Estimated by a model fitted to DFT

Q: What does ML-r2SCAN+rVV10 give for the P6<sub>3</sub>/mcm Nb<sub>5</sub>N<sub>6</sub> (0001)/P6<sub>3</sub>/mcm Ta<sub>5</sub>N<sub>6</sub> (0001) interface?
A: The work of separation W<sub>sep</sub> is 5.54 J/m^2.

Task: estimate the ML-r2SCAN+rVV10 result for the Pm-3m NdCd (100)/Fm-3m RbBr (100) interface (remark: this method failed a lab check: work of separation).
Answer: work of separation W<sub>sep</sub> 0.36 J/m^2

Q: What does ML-r2SCAN+rVV10 give for the Pm-3m HoHg (100)/P2<sub>1</sub>/m V<sub>2</sub>O<sub>5</sub> (001) interface (remark: this method failed a lab check: work of separation)?
A: The work of separation W<sub>sep</sub> is 4.43 J/m^2.

Q: What does ML-r2SCAN+rVV10 give for the C2/m TiO (001)/P4<sub>2</sub>/mnm RuO<sub>2</sub> (100) interface?
A: The work of separation W<sub>sep</sub> is 5.01 J/m^2.

Task: estimate the ML-r2SCAN+rVV10 result for the P4/nmm PaAs<sub>2</sub> (001)/C2/m AlWO<sub>4</sub> (20-1) interface (remark: this method failed a lab check: work of separation).
Answer: work of separation W<sub>sep</sub> 0.93 J/m^2

Q: What does ML-r2SCAN+rVV10 give for the P6/mmm SrAg<sub>5</sub> (0001)/Pn-3m SiC<sub>2</sub>N<sub>4</sub> (111) interface (remark: this method failed a lab check: work of separation)?
A: The work of separation W<sub>sep</sub> is 1.29 J/m^2.

Task: estimate the ML-r2SCAN+rVV10 result for P-43m Cu3TaTe4(110) on F-43m BAs(110).
Answer: work of separation W<sub>sep</sub> 0.74 J/m^2

Q: What does ML-r2SCAN+rVV10 give for the I4/mmm Hf<sub>3</sub>Te<sub>2</sub> (001)/I4/mcm Ba<sub>3</sub>TiS<sub>5</sub> (001) interface (remark: this method failed a lab check: work of separation)?
A: The work of separation W<sub>sep</sub> is 0.45 J/m^2.

Q: What does ML-r2SCAN+rVV10 give for C2/m CoGe(110) on Fm-3m MgSe(100) (remark: this method failed a lab check: work of separation)?
A: The work of separation W<sub>sep</sub> is 1.01 J/m^2.

Q: What does ML-r2SCAN+rVV10 give for P6/mmm YSi2(10-11) on Pnma PdSi(101)?
A: The work of separation W<sub>sep</sub> is 1.91 J/m^2.

Q: What does ML-r2SCAN+rVV10 give for Cmcm KCuO2(010) on I-42d CdSiAs2(110)?
A: The work of separation W<sub>sep</sub> is 0.28 J/m^2.

Task: estimate the ML-r2SCAN+rVV10 result for R-3m B6O(01-12) on Pnma LaBO3(101).
Answer: work of separation W<sub>sep</sub> 1.49 J/m^2

Task: estimate the ML-r2SCAN+rVV10 result for the P6/mmm ZrB<sub>2</sub> (0001)/Pm-3m Sr<sub>3</sub>SnO (100) interface.
Answer: work of separation W<sub>sep</sub> 2.27 J/m^2

Q: What does ML-r2SCAN+rVV10 give for the Fm-3m Cu (100)/C2/m CoGe (001) interface?
A: The work of separation W<sub>sep</sub> is 3.08 J/m^2.

Q: What does ML-r2SCAN+rVV10 give for the F-43m ZrCoBi (100)/I-42d CdSnAs<sub>2</sub> (100) interface?
A: The work of separation W<sub>sep</sub> is 1.47 J/m^2.

Task: estimate the ML-r2SCAN+rVV10 result for the TiO<sub>2</sub> (001) (brookite structure)–Au (111) interface (remark: this method failed a lab check: a work of adhesion's change between two substrates).
Answer: work of separation W<sub>sep</sub> 0.64 J/m^2

Q: What does ML-r2SCAN+rVV10 give for P63/mmc PdTe(10-10) on P63/mmc LiO(10-10) (remark: this method failed a lab check: work of separation)?
A: The work of separation W<sub>sep</sub> is 0.3 J/m^2.

Q: What does ML-r2SCAN+rVV10 give for the P3<sub>1</sub>21 GeO<sub>2</sub> (10-11)/I4/mmm Ca<sub>4</sub>Bi<sub>2</sub>O (001) interface?
A: The work of separation W<sub>sep</sub> is 1.6 J/m^2.

Task: estimate the ML-r2SCAN+rVV10 result for I4/mcm Mo2B(001) on P-6m2 ZrTe(10-10).
Answer: work of separation W<sub>sep</sub> 2.35 J/m^2

Q: What does ML-r2SCAN+rVV10 give for Ce(111) on SrMoO3(110) (cubic perovskite structure) (remark: this method has passed no lab check, and failed one on pairs that react)?
A: The work of separation W<sub>sep</sub> is 2.89 J/m^2.

Task: estimate the ML-r2SCAN+rVV10 result for the C2/c NdB<sub>3</sub>O<sub>6</sub> (10-1)/Cmcm DyCl<sub>3</sub> (010) interface.
Answer: work of separation W<sub>sep</sub> 0.37 J/m^2

Task: estimate the ML-r2SCAN+rVV10 result for the Pm-3m ErMg (100)/Fm-3m NiSi<sub>2</sub> (110) interface.
Answer: work of separation W<sub>sep</sub> 3.23 J/m^2

Task: estimate the ML-r2SCAN+rVV10 result for the P4/nmm Ta<sub>2</sub>Se (001)/Pnma Nb<sub>2</sub>C (100) interface.
Answer: work of separation W<sub>sep</sub> 1.85 J/m^2

Task: estimate the ML-r2SCAN+rVV10 result for P63/mmc PtSn(10-10) on Cmcm Sr3Sn2O7(100) (remark: this method failed a lab check: work of separation).
Answer: work of separation W<sub>sep</sub> 1.21 J/m^2

Task: estimate the ML-r2SCAN+rVV10 result for the Fm-3m VN (100)/P-3m1 HfTe<sub>2</sub> (0001) interface.
Answer: work of separation W<sub>sep</sub> 0.7 J/m^2

Task: estimate the ML-r2SCAN+rVV10 result for P63/m Nb3Se4(11-20) on Fm-3m Co(100).
Answer: work of separation W<sub>sep</sub> 1.85 J/m^2

Q: What does ML-r2SCAN+rVV10 give for the Fm-3m ThN (100)/P6<sub>3</sub>/mmc Na<sub>3</sub>As (0001) interface (remark: this method failed a lab check: work of separation)?
A: The work of separation W<sub>sep</sub> is 0.61 J/m^2.

Q: What does ML-r2SCAN+rVV10 give for the Fm-3m Mg<sub>2</sub>Ge (110)/F-43m AlP (110) interface?
A: The work of separation W<sub>sep</sub> is 1.05 J/m^2.

Q: What does ML-r2SCAN+rVV10 give for the Cmcm SrSn (001)/Fm-3m Co (110) interface?
A: The work of separation W<sub>sep</sub> is 1.9 J/m^2.

Q: What does ML-r2SCAN+rVV10 give for the I4/mcm CoSn<sub>2</sub> (110)/P6/mmm CoSn (0001) interface?
A: The work of separation W<sub>sep</sub> is 3.34 J/m^2.

Q: What does ML-r2SCAN+rVV10 give for P63/mmc Tm(0001) on Pm-3n W(111)?
A: The work of separation W<sub>sep</sub> is 4.2 J/m^2.

Q: What does ML-r2SCAN+rVV10 give for the P6<sub>3</sub>/mmc Ti<sub>3</sub>Al (10-10)/P6<sub>3</sub>/mmc MoS<sub>2</sub> (0001) interface (remark: this method failed a lab check: work of separation)?
A: The work of separation W<sub>sep</sub> is 1.95 J/m^2.